# Estimates from a network trained on simulations for possibly hypothetical materials

Within ML-r²SCAN, amorphous B39Al31Si30 oxide (remark: a learned potential made the glass) is found to have a total dielectric constant (electronic + ionic) of 4.58. Within ML-r2SCAN on a learned potential's paths, B vacancy (V_B) diffusion in triclinic RbK₃B₉Se₉ in P-1 (ion charge: 2, path: the easiest) is found to have a migration energy of 0.95 eV. Within ML-r2SCAN on a learned potential's paths, Pt migration by the vacancy mechanism in LaPtSn in Pnma (path: the easiest) is found to have a migration energy of 1.68 eV. Within ML-r2SCAN+rVV10 with HSE06 band edges, a LaOS(201)/Y₃TaO₇(010) heterostructure is found to have a VBM of LaOS relative to Y₃TaO₇ of 2.02 eV. bilayer CaSrP₂Se₆ was studied in ML-r2SCAN+rVV10 (remark: this method failed a lab check), where its interlayer separation energy equals 0.236 J/m². Within ML-r²SCAN, the (001) monoclinic Mo₃Re₅AlTa surface in P2₁/m is found to have a workfunction of 4.54 eV. Within ML-r²SCAN, orthorhombic RhIn₆Zn₇Er in Pbcm is found to have an E_f of -0.21 eV per atom. Within ML-r2SCAN+rVV10, the Y(10-10)/ML PdS₂ junction is found to have an unrelaxed work of separation W_sep of 6.54 J/m². Within ML-r²SCAN, La-Zr-O-N glass (cation ratio La:Zr = 80:20, N/(N+O) = 0.2) (remark: a learned potential made the glass) is found to have a total dielectric constant (electronic + ionic) of 27.3. K2ThO3 in C2/m was studied in ML-r²SCAN, where its valence-band hole effective mass equals 5.6 m₀. Within ML-r2SCAN+rVV10, the (100) surface of BaCaHgAsP in Cmc21 (from the bulk band edges) is found to have an ionization energy of 3.65 eV. Within ML-HSE06 + spin-orbit coupling, the Ge/AlGaAs (Al fraction 0.75) interface (substrate: Si₀.₃₇₅Ge₀.₆₂₅(001)) (remark: this method failed a lab check) is found to have a CBM of Al₀.₇₅Ga₀.₂₅As relative to Ge of 0.00 eV. Within ML-HSE06, orthorhombic Ca₂As₂PdC₂O₁₂ in Pmna is found to have a predicted bandgap energy of 3.52 eV. orthorhombic Cd₃HgS₄ in Pmn2₁ was studied in ML-r²SCAN, where its electron band mass equals 0.136 m₀. Within ML-r²SCAN, monoclinic WCaN₂ in P2₁/m is found to have a predicted bandgap energy of 0.00 eV. the (102) tetragonal Ru₂USi₂ surface in I4/mmm was studied in ML-r²SCAN, where its workfunction equals 3.92 eV.